* yttrium scandate/LaAlxSc1−xO3 (x = 0.25) heterojunction, strained to Ba0.5Pb0.5SnO3 (001): an ML model of a dielectric-dependent hybrid with spin–orbit coupling (remark: this method failed a lab check) valence band offset of the first layer with respect to the second layer 0.0 eV
* potassium niobate/CaZrxTi1−xO3 (x = 0.5) heterojunction, strained to BaGeO3 (001): an ML model of a dielectric-dependent hybrid with spin–orbit coupling (remark: this method failed a lab check) valence band offset of the first layer with respect to the second layer 0.2 eV
* SrxPb1−xSnO3 (x = 0.5)/lead metastannate heterojunction, strained to LaScO3 (001): an ML model of a dielectric-dependent hybrid with spin–orbit coupling (remark: this method failed a lab check) valence band offset of the first layer with respect to the second layer -0.1 eV
* calcium stannate/K0.5Ag0.5Ta0.25Nb0.75O3 heterojunction, strained to La0.5Y0.5ScO3 (001): an ML model of a dielectric-dependent hybrid with spin–orbit coupling (remark: this method failed a lab check) valence band offset of the first layer with respect to the second layer -1.1 eV
* strontium zirconate/YLuO3 heterojunction, strained to SrTi0.5Ge0.5O3 (001): an ML model of a dielectric-dependent hybrid with spin–orbit coupling (remark: this method failed a lab check) valence band offset of the first layer with respect to the second layer -1.0 eV
* β-Al1.25In0.25Ga0.5O3/β-(AlxGa1−x)2O3 (x = 0.25) heterojunction, strained to β-Al0.5In0.25Ga1.25O3 (010): an ML model of a dielectric-dependent hybrid with spin–orbit coupling (remark: this method failed a lab check) valence band offset of the first layer with respect to the second layer -0.2 eV
* YScO3/SrTiO3 on La0.5Bi0.5ScO3(001): an ML model of a dielectric-dependent hybrid with spin–orbit coupling (remark: this method failed a lab check) valence band offset of the first layer with respect to the second layer -0.3 eV
* potassium niobate/KTaxNb1−xO3 (x = 0.5) heterojunction, strained to NdScO3 (001): an ML model of a dielectric-dependent hybrid with spin–orbit coupling (remark: this method failed a lab check) valence band offset of the first layer with respect to the second layer 0.1 eV
* Ca0.5Pb0.5Hf0.5Ti0.5O3/potassium tantalate heterojunction, strained to PrScO3 (001): an ML model of a dielectric-dependent hybrid with spin–orbit coupling (remark: this method failed a lab check) valence band offset of the first layer with respect to the second layer 1.1 eV
* β-(InxGa1−x)2O3 (x = 0.125)/β-(AlxIn1−x)2O3 (x = 0.75) heterojunction, strained to β-In0.25Ga1.75O3 (010): an ML model of a dielectric-dependent hybrid with spin–orbit coupling (remark: this method failed a lab check) valence band offset of the first layer with respect to the second layer 0.2 eV
* LaGa0.75Lu0.25O3/PbTiO3 on NdScO3(001): an ML model of a dielectric-dependent hybrid with spin–orbit coupling (remark: this method failed a lab check) valence band offset of the first layer with respect to the second layer -1.0 eV
* KxNa1−xTaO3 (x = 0.5)/calcium hafnate heterojunction, strained to AgTa0.25Sb0.75O3 (001): an ML model of a dielectric-dependent hybrid with spin–orbit coupling (remark: this method failed a lab check) valence band offset of the first layer with respect to the second layer 0.1 eV
* β-(AlxGa1−x)2O3 (x = 0.625)/β-(AlxGa1−x)2O3 (x = 0.75) heterojunction, strained to β-Al0.75Ga1.25O3 (−201): an ML model of a dielectric-dependent hybrid with spin–orbit coupling (remark: this method failed a lab check) valence band offset of the first layer with respect to the second layer 0.1 eV
* β-In0.25Ga1.75O3/β-AlGaO3 on β-Al1.5Ga0.5O3(−201): an ML model of a dielectric-dependent hybrid with spin–orbit coupling (remark: this method failed a lab check) valence band offset of the first layer with respect to the second layer 0.4 eV
* LaxBi1−xInO3 (x = 0.5)/SrxCa1−xHfO3 (x = 0.5) heterojunction, strained to LaScO3 (001): an ML model of a dielectric-dependent hybrid with spin–orbit coupling (remark: this method failed a lab check) valence band offset of the first layer with respect to the second layer 1.2 eV
* β-Al1.5In0.25Ga0.25O3/β-Al1.25Ga0.75O3 on β-Al1.25In0.5Ga0.25O3(−201): an ML model of a dielectric-dependent hybrid with spin–orbit coupling (remark: this method failed a lab check) valence band offset of the first layer with respect to the second layer 0.1 eV
* β-(AlxGa1−x)2O3 (x = 0.25)/β-AlxIn1−xGaO3 (x = 0.75) heterojunction, strained to β-In0.25Ga1.75O3 (010): an ML model of a dielectric-dependent hybrid with spin–orbit coupling (remark: this method failed a lab check) valence band offset of the first layer with respect to the second layer 0.1 eV
* lead metagermanate/lanthanum scandate heterojunction, strained to BaTiO3 (001): an ML model of a dielectric-dependent hybrid with spin–orbit coupling (remark: this method failed a lab check) valence band offset of the first layer with respect to the second layer 0.7 eV
* lead metastannate/lanthanum scandate heterojunction, strained to LSAT (001): an ML model of a dielectric-dependent hybrid with spin–orbit coupling (remark: this method failed a lab check) valence band offset of the first layer with respect to the second layer 0.5 eV
* LaScxIn1−xO3 (x = 0.25)/SrZrxHf1−xO3 (x = 0.25) heterojunction, strained to BaTiO3 (001): an ML model of a dielectric-dependent hybrid with spin–orbit coupling (remark: this method failed a lab check) valence band offset of the first layer with respect to the second layer 0.7 eV
* β-Al1.25In0.5Ga0.25O3/β-(AlxGa1−x)2O3 (x = 0.25) heterojunction, strained to β-Al0.75In0.5Ga0.75O3 (−201): an ML model of a dielectric-dependent hybrid with spin–orbit coupling (remark: this method failed a lab check) valence band offset of the first layer with respect to the second layer 0.0 eV
* β-AlInxGa1−xO3 (x = 0.5)/β-(AlxGa1−x)2O3 (x = 0.75) heterojunction, strained to β-Al1.5Ga0.5O3 (010): an ML model of a dielectric-dependent hybrid with spin–orbit coupling (remark: this method failed a lab check) valence band offset of the first layer with respect to the second layer 0.2 eV
* LaxBi1−xAlO3 (x = 0.5)/lanthanum scandate heterojunction, strained to BaSn0.75Ti0.25O3 (001): an ML model of a dielectric-dependent hybrid with spin–orbit coupling (remark: this method failed a lab check) valence band offset of the first layer with respect to the second layer 0.2 eV
* β-(AlxGa1−x)2O3 (x = 0.375)/β-(AlxGa1−x)2O3 (x = 0.75) heterojunction, strained to β-Al0.75In0.5Ga0.75O3 (001): an ML model of a dielectric-dependent hybrid with spin–orbit coupling (remark: this method failed a lab check) valence band offset of the first layer with respect to the second layer 0.3 eV